Estimates for ideal, clean interfaces

Fm3̄m Co(111)/Pm3̄m HoHg(110) interface; estimated r2SCAN+rVV10; interfacial work of separation 2.95 J/m2